IrO$_{2}$(101) contact to Y$_{3}$GaO$_{6}$(110)
functional: ML-r2SCAN+rVV10 with HSE06 band edges
remark: this method failed a lab check
electron barrier: 2.94 eV

HfSiS(001) contact to SiC(100) (F$\bar{4}$3m)
functional: ML-r2SCAN+rVV10 with HSE06 band edges
remark: this method failed a lab check
electron barrier: 0.40 eV